| compound | space group | theory | reflectance at 650 nm [%] |
|---|---|---|---|
| SnLa2P | Cmcm | ML-r2SCAN+rVV10 | 37.6 |